ML estimates for known or invented materials:

Calculations on TaNb$_{5}$C$_{6}$ in #12 with ML-DFT (r2SCAN) yield an incompressibility of 318 GPa.
With ML-r²SCAN+rVV10, we obtain for InAl$_{2}$P$_{3}$ in #2 an incompressibility of 81 GPa.
With ML-DFT (r2SCAN), we obtain for Li$_{2}$MnS$_{3}$ in #12 an incompressibility of 55 GPa.
Calculations on Zr$_{3}$Tc$_{2}$Ni in #123 with ML-DFT (r2SCAN) yield an incompressibility of 167 GPa.
Calculations on Sc4PdAlGa2 in R-3m with ML-DFT (r2SCAN) yield an incompressibility of 92 GPa.
With ML-DFT (r2SCAN), we obtain for Sr$_{7}$La$_{3}$Al$_{3}$Sn$_{3}$O$_{22}$ in #150 an incompressibility of 128 GPa.
With ML-DFT (r2SCAN), we obtain for Hf$_{8}$Ta$_{4}$Nb$_{7}$PtC$_{17}$ in #164 an incompressibility of 272 GPa.
Calculations on ZnWS$_{4}$ in #82 with ML-DFT (r2SCAN) yield an incompressibility of 15 GPa.
Calculations on ZrOsB$_{4}$ in #55 with ML-DFT (r2SCAN) yield an incompressibility of 281 GPa.
With ML-DFT (r2SCAN), we obtain for Y$_{4}$Ho$_{2}$ScGa$_{2}$Te$_{3}$ in #107 an incompressibility of 66 GPa.
Calculations on Ag$_{4}$Ge$_{5}$As$_{6}$Se in #164 with ML-DFT (r2SCAN) yield an incompressibility of 64 GPa.
With ML-r²SCAN+rVV10, we obtain for Nd3ThAs4 in Cmmm an incompressibility of 86 GPa.